# Surrogate-model predictions

formula  space group  system  method  remark  result
Br3Li6N  Ibca  C_{N} defect, in the growth that favours it most  ML-r2SCAN with HSE06 band edges  further charges may be stable  formation energy at the VBM for charge state 0 2.33 eV
Ba2Au3SnSb4  P-4m2  -  ML-r2SCAN+rVV10  -  interband ε2 at 1.5 eV 16.9
C40H24Se2  P-1  -  ML-r2SCAN+rVV10 shifted to the HSE06 gap  -  predicted optical absorption onset relative to Eg 0.043 eV
Hf3Co2Zn  P4/mmm  -  ML-r2SCAN meta-GGA  -  reflectance at 650 nm 49.7 %